Surrogate-model predictions

| Formula | Functional | Remark | Ideal work of separation [J/m2] |
|---|---|---|---|
| hexagonal VP(10$\bar{1}$0) on top of orthorhombic AlInN$_2$(010) [wurtzite (10-10)] | surrogate r2SCAN+rVV10 | this method failed a lab check: work of separation | 1.77 |
| hexagonal NbSe$_2$(0001) on top of cubic antiperovskite Na$_3$OCl(100) | surrogate r2SCAN+rVV10 | this method failed a lab check: work of separation | 0.57 |
| I4/mcm W2B(101) on I-42m V3S(110) | surrogate r2SCAN+rVV10 | - | 4.68 |
| Ta(110) on top of α-cristobalite-type SiO$_2$(111) | surrogate r2SCAN+rVV10 | this method failed a lab check: a work of adhesion's change between two substrates | 1.41 |
| tetragonal Cu$_2$HgSiTe$_4$(001) on top of B3 AlSb(100) | surrogate r2SCAN+rVV10 | - | 1.61 |
| orthorhombic Fe$_3$Al$_2$Si$_4$(010) on top of NaCl-type InTe(110) | surrogate r2SCAN+rVV10 | - | 1.61 |
| tetragonal WSi$_2$(001) on top of tetragonal PbClF(001) | surrogate r2SCAN+rVV10 | this method failed a lab check: work of separation | 0.44 |
| face-centered cubic Pt(110) on top of tetragonal Ta$_2$B(211) | surrogate r2SCAN+rVV10 | - | 5.72 |
| Pm-3m Ti3InN(100) on F-43m CuI(110) | surrogate r2SCAN+rVV10 | this method failed a lab check: work of separation | 1.43 |
| tetragonal LaCuOSe(102) on top of tetragonal InGaAs$_2$(100) [zincblende (110)] | surrogate r2SCAN+rVV10 | - | 0.76 |
| V(110) on top of RuB$_2$(210) | surrogate r2SCAN+rVV10 | this method has passed no lab check, and failed one on pairs that react | 5.3 |
| orthorhombic Ag$_2$SO$_4$(111) on top of cubic RbAu(110) | surrogate r2SCAN+rVV10 | - | 1.03 |
| TaN(11$\bar{2}$0) [P$\bar{6}$m2] on top of tetragonal K$_2$HgO$_2$(110) | surrogate r2SCAN+rVV10 | this method failed a lab check: work of separation | 3.62 |
| monoclinic Co$_2$Al$_9$(001) on top of tetragonal Mo$_2$N(001) | surrogate r2SCAN+rVV10 | - | 3.73 |
| Ca(111) on top of Sn-ended CaSnO$_3$(010) | surrogate r2SCAN+rVV10 | this method failed a lab check: a work of adhesion's change between two substrates | 3.3 |
| full-Heusler Co$_2$MnAl(100) on top of mullite-type Bi$_2$Al$_4$O$_9$(001) | surrogate r2SCAN+rVV10 | this method failed a lab check: work of separation | 1.49 |
| cubic YZn(110) on top of rhombohedral RbHoO$_2$(0001) | surrogate r2SCAN+rVV10 | this method failed a lab check: work of separation | 0.29 |
| cubic LaPd$_3$(110) on top of FeSi-type PdGa(110) | surrogate r2SCAN+rVV10 | - | 3.06 |
| α-NaFeO2-type KBiS$_2$(10$\bar{1}$4) on top of tetragonal BaTiO$_3$(210) | surrogate r2SCAN+rVV10 | - | 1.09 |
| Pm-3m YZn(110) on P63/mmc Zn(0001) | surrogate r2SCAN+rVV10 | - | 2.11 |
| trigonal Mg$_3$Sb$_2$(0001) on top of cubic NaCl(110) | surrogate r2SCAN+rVV10 | - | 0.59 |
| orthorhombic RuB$_2$(110) on top of tetragonal BaWO$_4$(001) | surrogate r2SCAN+rVV10 | this method failed a lab check: work of separation | 0.84 |
| hexagonal HfB$_2$(0001) on top of cubic TaIr$_3$(111) | surrogate r2SCAN+rVV10 | - | 6.02 |
| hexagonal Ta$_4$AlC$_3$(0001) on top of hexagonal Co(0001) | surrogate r2SCAN+rVV10 | - | 4.96 |
| hexagonal Zr(0001) on top of L12 VRh$_3$(100) | surrogate r2SCAN+rVV10 | - | 5.34 |
| tetragonal Sr$_3$SiO$_5$(100) on top of ε-ZnO$_2$H$_2$(001) | surrogate r2SCAN+rVV10 | - | 0.96 |
| orthorhombic Ag$_3$Sn(100) on top of monoclinic Cu$_6$Sn$_5$(001) | surrogate r2SCAN+rVV10 | - | 1.68 |
| β-BaCu$_4$S$_3$(011) on top of rhombohedral KHoS$_2$(10$\bar{1}$4) | surrogate r2SCAN+rVV10 | - | 0.86 |
| tetragonal TiH$_2$(112) on top of cubic antiperovskite K$_3$OI(100) | surrogate r2SCAN+rVV10 | this method failed a lab check: work of separation | 1.87 |
| P-6m2 MoC(11-20) on R3m NiS(10-11) | surrogate r2SCAN+rVV10 | - | 3.33 |
| tetragonal InGaAs$_2$(100) [zincblende (110)] on top of bixbyite Dy$_2$O$_3$(110) | surrogate r2SCAN+rVV10 | - | 0.68 |
| Zn(0001) on top of Ca-ended CaSnO$_3$(010) | surrogate r2SCAN+rVV10 | this method failed a lab check: a work of adhesion's change between two substrates | 0.85 |